crystal	method	remark	interfacial work of separation [J/m^2]
Sn(100) on a PtS₂(0001) substrate	ML-r2SCAN+rVV10	this method failed a lab check	0.50
P42/nmc HfO2(101) on P-3m1 CaZn2As2(0001)	ML-r2SCAN+rVV10	this method failed a lab check	0.76
Fd-3m NdMg2(111) on R-3m RbErS2(10-11)	ML-r2SCAN+rVV10	this method failed a lab check	0.73
BaO(100) on a BiCuS₂(001) substrate	ML-r2SCAN+rVV10	this method failed a lab check	0.67
V₂B₃(010) on a NiAs(101̄1) substrate	ML-r2SCAN+rVV10	this method failed a lab check	3.92
Mo₃B₂(201) on a Sb(0001) substrate	ML-r2SCAN+rVV10	this method failed a lab check	1.64
CaTiO₃(100) on a BaMoO₄(001) substrate	ML-r2SCAN+rVV10	this method failed a lab check	1.07
NiSi(001) on a ScAl₃N₄(010) [wurtzite (11-20)] substrate	ML-r2SCAN+rVV10	this method failed a lab check	2.29